Within ML-RPBE, the (101̄1) face of vanadium aluminum carbide (V₄Al₃C₂) in P6̄m2 is found to have an adsorption energy of CO by RPBE of -1.74 eV.
Within an ML model of the study of adsorption in HSE06 (starting from r²SCAN's structures), the (010) face of ZnSiAsP in Cc is found to have an adsorption energy of CO by HSE06 of -0.35 eV.
Within an ML model of the study of adsorption in HSE06+D4 (starting from r²SCAN's structures), the (0001) surface of Rh4Pt in R-3m is found to have an adsorption energy of Cl by HSE06+D4 of -0.90 eV.
Within an ML model of the study of adsorption in HSE06+D4 (starting from r²SCAN's structures), the (131̄) face of GeCu₅In in P1̄ is found to have an adsorption energy of HCOO by HSE06+D4 of -1.51 eV.
Within an ML model of the study of adsorption in HSE06 (starting from r²SCAN's structures), the (010) surface of Si11B31 in P1 is found to have an adsorption energy of S by HSE06 of -1.85 eV.
Within ML-RPBE, the (001) face of strontium cobalt silicide (SrCo₂Si₂) in I4/mmm is found to have an adsorption energy of H by RPBE of -0.15 eV.
The (101) surface of CuPt in P4/mmm was studied in ML-r2SCAN, where its adsorption energy of H by r2SCAN equals -0.55 eV.
The (110) surface of VFe in Pm-3m was studied in an ML model of the study of adsorption in HSE06+D4 (starting from r²SCAN's structures), where its adsorption energy of CO by HSE06+D4 equals -2.49 eV.
Within ML-r2SCAN, the (001) surface of Fe8AlB8 in Immm is found to have an adsorption energy of F by r2SCAN of -1.49 eV.
Within ML-r2SCAN, the (010) face of chromium uranium nitride (CrUN₂) in Pnma is found to have an adsorption energy of CO by r2SCAN of -1.68 eV.
The (210) surface of Ti3Fe4Ga in P4/mmm was studied in ML-RPBE, where its adsorption energy of O by RPBE equals -2.05 eV.
The (20-1) surface of Ca3Ag2Zn4 in C2/m was studied in ML-RPBE, where its adsorption energy of H by RPBE equals -0.18 eV.
The (111) surface of TiCrB2 in Amm2 was studied in an ML model of the study of adsorption in HSE06+D4 (starting from r²SCAN's structures), where its adsorption energy of S by HSE06+D4 equals -3.05 eV.
The (210) surface of Mo2Ga in P42/mnm was studied in ML-RPBE, where its adsorption energy of H by RPBE equals -0.81 eV.
Within ML-RPBE, the (011) surface of Ir2GeTe in Pmc21 is found to have an adsorption energy of H by RPBE of -0.39 eV.
Within ML-RPBE, the (0001) face of scandium nickel boride (ScNiB₃) in P3m1 is found to have an adsorption energy of OH by RPBE of 0.34 eV.
Within an ML model of the study of adsorption in HSE06 (starting from r²SCAN's structures), the (0001) surface of Sc24SiGe7B8 in P-3 is found to have an adsorption energy of H by HSE06 of -1.21 eV.
The (11-22) surface of N5Ge3 in P63/mcm was studied in ML-r2SCAN, where its adsorption energy of Cl by r2SCAN equals -1.16 eV.
Within ML-r2SCAN, the (112) surface of Sr4Ti3VO12 in I4/mmm is found to have an adsorption energy of F by r2SCAN of -1.23 eV.
Within an ML model of the study of adsorption in HSE06+D4 (starting from r²SCAN's structures), the (010) face of hafnium selenide (Hf₃Se) in Cmcm is found to have an adsorption energy of CO by HSE06+D4 of -3.59 eV.
Within an ML model of the study of adsorption in HSE06+D4 (starting from r²SCAN's structures), the (111) face of barium lanthanum telluride (BaLa₂Te₄) in P2/m is found to have an adsorption energy of CO by HSE06+D4 of -0.54 eV.
Within an ML model of the study of adsorption in HSE06 (starting from r²SCAN's structures), the (0001) face of Pt₃AsSe₅ in P31m is found to have an adsorption energy of O by HSE06 of 1.99 eV.
Within ML-RPBE, the (110) face of intermetallic Li₂MgGa in F4̄3m is found to have an adsorption energy of S by RPBE of -1.91 eV.
The (010) face of intermetallic Ni₃Rh₄ in Cm was studied in ML-RPBE, where its adsorption energy of H by RPBE equals -0.48 eV.